Estimates for ideal, clean interfaces

[ML-estimated r²SCAN+rVV10] orthorhombic CaNb₂O₄(100) with a cubic YPt₃(100) overlayer (remark: this method failed a lab check: work of separation): work of separation (WoS) = 2.32 J/m²
[ML-estimated r²SCAN+rVV10] Ir(001) bonded to Al-terminated 211 MAX-type Ta₂AlC(0001) (remark: this method has passed no lab check, and failed one on pairs that react): interfacial cleavage energy = 5.86 J/m²
[ML-estimated r²SCAN+rVV10] Cmcm YSi(001) on Fm-3m ThO2(111) (remark: this method failed a lab check: work of separation): work of separation (WoS) = 0.97 J/m²
[ML-estimated r²SCAN+rVV10] I4/mmm Y2BiO2(101) on Pm-3m CoGa(110): work of separation (WoS) = 1.37 J/m²
[ML-estimated r²SCAN+rVV10] tetragonal CuAlS₂(101) with a hexagonal TaSi₂(101̄0) overlayer (remark: this method failed a lab check: work of separation): work of separation (WoS) = 1.82 J/m²
[ML-estimated r²SCAN+rVV10] P63/mcm Sc5Si3(0001) on Pm-3m MgPd(111): work of separation (WoS) = 3.64 J/m²
[ML-estimated r²SCAN+rVV10] Y(0001) on Ca-ended CaZrO3(010) (orthorhombic perovskite structure) (remark: this method failed a lab check: a work of adhesion's change between two substrates): interfacial cleavage energy = 1.65 J/m²
[ML-estimated r²SCAN+rVV10] orthorhombic Cu₃Al(001) with a cubic Ag(100) overlayer: work of separation (WoS) = 2.2 J/m²
[ML-estimated r²SCAN+rVV10] cubic ScPd₃(100) with a tetragonal Hf₂Ge(112) overlayer: work of separation (WoS) = 3.8 J/m²
[ML-estimated r²SCAN+rVV10] rhombohedral Ga₂O₃(011̄2) with a monoclinic SnNb₂O₆(100) overlayer: work of separation (WoS) = 0.84 J/m²
[ML-estimated r²SCAN+rVV10] R-3m Ti8C5(01-12) on Pm-3m NdCd(100): work of separation (WoS) = 2.19 J/m²
[ML-estimated r²SCAN+rVV10] orthorhombic AgCuS(001) with a rhombohedral MgAl₂Se₄(0001) overlayer: work of separation (WoS) = 0.29 J/m²
[ML-estimated r²SCAN+rVV10] Fm-3m Ag(100) on Pm-3m NiAl(110): work of separation (WoS) = 2.39 J/m²
[ML-estimated r²SCAN+rVV10] hexagonal TiB₂(0001) with an orthorhombic Mo₂C(010) overlayer: work of separation (WoS) = 5.42 J/m²
[ML-estimated r²SCAN+rVV10] monoclinic ScNbO₄(110) with a hexagonal AlB₂(101̄1) overlayer (remark: this method failed a lab check: work of separation): work of separation (WoS) = 1.35 J/m²
[ML-estimated r²SCAN+rVV10] orthorhombic Nb₂B₃(111) with a cubic MgAg(111) overlayer: work of separation (WoS) = 2.4 J/m²